Surrogate-model predictions

| compound | method | remark | interfacial work of separation [J/m²] |
|---|---|---|---|
| Pm-3m TlCl (110) deposited on I4/mmm Ba2ZrO4 (001) | surrogate r2SCAN+rVV10 | - | 0.59 |
| Pm-3m BaMoO3(110) on Pm-3m BaZrO3(110) | surrogate r2SCAN+rVV10 | this method failed a lab check: work of separation | 3.1 |
| Pnnm Pd2B (101) deposited on I4/mcm Nb5Ge3 (101) | surrogate r2SCAN+rVV10 | - | 3.79 |
| P63/mmc Er(0001) on P-62m TaN(10-11) | surrogate r2SCAN+rVV10 | - | 3.72 |
| Pm-3m TlBr (100) deposited on F-43m ZnTe (100) | surrogate r2SCAN+rVV10 | - | 0.25 |
| C2/m Al2O3(100) on F-43m HoNiSb(110) | surrogate r2SCAN+rVV10 | - | 0.67 |
| R-3m NaScO2 (10-14) deposited on F-43m ZnS (110) | surrogate r2SCAN+rVV10 | - | 0.47 |
| Fm-3m Co2MnSi (111) deposited on P2_1/m TaSe3 (10-1) | surrogate r2SCAN+rVV10 | - | 1.77 |
| Pm-3m AuZn (110) deposited on P6_3mc BeO (11-20) | surrogate r2SCAN+rVV10 | this method failed a lab check: work of separation | 0.55 |
| P63/mmc Ti2AlC(0001) on Fd-3m TiW(100) [bcc (100)] | surrogate r2SCAN+rVV10 | - | 3.7 |
| Fm-3m KI (110) deposited on F-43m ZnSe (110) | surrogate r2SCAN+rVV10 | - | 0.26 |
| Pm-3m TbZn (110) deposited on Pm-3m FeNi3 (100) | surrogate r2SCAN+rVV10 | - | 3.68 |
| I4/m Ti5Te4 (100) deposited on Pnma MoO3 (100) | surrogate r2SCAN+rVV10 | this method failed a lab check: work of separation | 1.16 |
| Fm-3m LaTe (100) deposited on Im-3m Mo (100) | surrogate r2SCAN+rVV10 | - | 2.55 |
| Cmcm Pd3S (001) deposited on Pm-3m Na3OCl (100) | surrogate r2SCAN+rVV10 | this method failed a lab check: work of separation | 1.52 |
| Cmcm Fe3Al2Si4(001) on I-42d CuAlTe2(110) | surrogate r2SCAN+rVV10 | this method failed a lab check: work of separation | 1.73 |